Within ML-r2SCAN+rVV10, the (100) surface plane of ZnGaAlS<sub>4</sub> (zinc gallium aluminum sulfide) (space group I-4, no. 82) is found to have a surface energy of 0.80 J/m2.